Approximate values from a learned model for materials that may not exist (not simulated directly)

We ran ML-r²SCAN on RaSr3Si3O10 [Fmm2] and found that its isotope-pure κph at T = 300 K, averaged over directions (BTE, r2SCAN) is 1.50 W/(m K).

We ran ML-r²SCAN+rVV10 on Sc₂CaTe₄ [P2/m] (T = 300 K) and found that its isotopically pure κph is 4.3 W/(m K).

We ran ML-r²SCAN+rVV10 on Ag₂Ba₂AsP [P-6m2] (T = 300 K) and found that its isotopically pure κph is 2.99 W/(m K).

When SnB₂TeS₃ [Cccm] is calculated with ML-r²SCAN+rVV10, the isotope-pure κph at T = 300 K, averaged over directions (BTE, r2SCAN) is 2.14 W/(m K).

When Nb₂MgO₄ [Cc] (temperature: 300) is calculated with ML-r²SCAN, the isotope-pure κph at T = 300 K, averaged over directions (BTE, r2SCAN) is 22.5 W/(m K).

We ran ML-r²SCAN on Ga₅In₅Sb₆S₆ [P321] and found that its isotope-pure κph at T = 300 K, averaged over directions (BTE, r2SCAN) is 3.6 W/(m K).

When CdCo₂P₄WS₄O₁₂ [P2/c] (T = 300 K) is calculated with ML-r²SCAN, the isotopically pure κph is 1.32 W/(m K).

When NbLiRb₂S₄ [P-1] (T = 300 K) is calculated with ML-r²SCAN, the isotopically pure κph is 0.48 W/(m K).

We ran ML-r²SCAN+U on CaCd3O4 [Pm-3n] (at 300 K) and found that its isotopically pure κph is 9.4 W/(m K).

We ran ML-r²SCAN on MnPdCaO₆ [P-31c] (T = 300 K) and found that its isotopically pure κph is 10.1 W/(m K).

When Be₂AgSbS₄ [I-42m] (T = 300 K) is calculated with ML-r²SCAN, the isotopically pure κph is 2.64 W/(m K).

We ran ML-r²SCAN on Li₂O [P4/nmm] (temperature: 300) and found that its isotope-pure κph at T = 300 K, averaged over directions (BTE, r2SCAN) is 12.9 W/(m K).

When SnGaCrZrS₇ [Imm2] (T = 300 K) is calculated with ML-r²SCAN+rVV10, the isotopically pure κph is 5.9 W/(m K).

When K₄BiP₂Pd₆S₁₅ [C2] is calculated with ML-r²SCAN, the isotope-pure κph at T = 300 K, averaged over directions (BTE, r2SCAN) is 0.53 W/(m K).

We ran ML-r²SCAN+rVV10 on C12H13B2N [P-1] (temperature: 300) and found that its isotope-pure κph at T = 300 K, averaged over directions (BTE, r2SCAN) is 1.60 W/(m K).

When Na5NbO5 [C2/c] (at 300 K) is calculated with ML-r²SCAN, the isotopically pure κph is 2.97 W/(m K).